Surrogate-model predictions

formula, space group, case, theory, result
baddeleyite-type HfO2, -, Be_i-Si_Hf associate, ML-estimated HSE06, binding energy E_b (positive if bound) for E_F at midgap 1.22 eV
diamond cubic Si, Fd-3m, F on Si's site next to interstitial Mn, ML-predicted HSE06, binding energy E_b (positive if bound) for E_F at the CBM 2.25 eV
beta-Ga2O3, "C2/m, no. 12", Li_i-Lu_Ga associate, surrogate HSE06, binding energy E_b (positive if bound) for neutral pair from neutral constituents 0.06 eV
zircon (ZrSiO4), -, Y_Si-B_Zr associate, ML-HSE06, binding energy E_b (positive if bound) for B_Zr^0 + Y_Si^+1 → (B_Zr–Y_Si)^+1 2.24 eV
wurtzite AlN, "P6_3mc, no. 186", N_i-Ga_N associate, estimated HSE06, binding energy E_b (positive if bound) for Ga_N^+3 + N_i^+1 → (Ga_N–N_i)^+4 1.89 eV
m-ZrO2, -, Zn_Zr-Be_Zr associate, ML-estimated HSE06, binding energy E_b (positive if bound) for neutral pair from neutral constituents 1.51 eV
4H-SiC, -, O_i-Zn_Si associate, ML-estimated HSE06, binding energy E_b (positive if bound) for Zn_Si^0 + O_i^+1 → (Zn_Si–O_i)^+1 1.33 eV
beta-Si3N4, "P6_3/m, no. 176", Sn_Si-Sn_Si associate, surrogate HSE06, binding energy E_b (positive if bound) for E_F at the VBM -0.18 eV
anatase (TiO2), -, Si_Ti-As_O associate, surrogate HSE06, binding energy E_b (positive if bound) for As_O^+1 + Si_Ti^0 → (As_O–Si_Ti)^+1 0.93 eV
HfSiO4, I41/amd, F on O's site next to Zr on Si's site, ML-estimated HSE06, binding energy E_b (positive if bound) for F_O^+1 + Zr_Si^+1 → (F_O–Zr_Si)^+2 0.29 eV
α-Al2O3, "R-3c, no. 167", Cr_i-Si_Al associate, estimated HSE06, binding energy E_b (positive if bound) for Si_Al^+1 + Cr_i^-1 → (Si_Al–Cr_i)^0 1.69 eV
zinc-blende InP, -, F_i-Li_In associate, ML-HSE06, binding energy E_b (positive if bound) for Li_In^0 + F_i^+1 → (Li_In–F_i)^+1 1.3 eV
ZnGaInO4, "P2/m, no. 10", "P_Zn-P_O associate, alloy in an ordered configuration", estimated HSE06, binding energy E_b (positive if bound) for E_F at the VBM -2.47 eV
wurtzite ZnO, P63mc, Ag on Zn's site next to interstitial C, ML-estimated HSE06, binding energy E_b (positive if bound) for Ag_Zn^0 + C_i^+2 → (Ag_Zn–C_i)^+2 0.8 eV
ordered Hf0.5Zr0.5O2, "Pc, no. 7", "Sc_Hf-La_Hf associate, alloy in an ordered configuration", surrogate HSE06, binding energy E_b (positive if bound) for La_Hf^-1 + Sc_Hf^-1 → (La_Hf–Sc_Hf)^-2 -0.12 eV
2H-WSe2, -, V_Se-In_W associate, estimated HSE06, binding energy E_b (positive if bound) for In_W^0 + V_Se^0 → (In_W–V_Se)^0 0.98 eV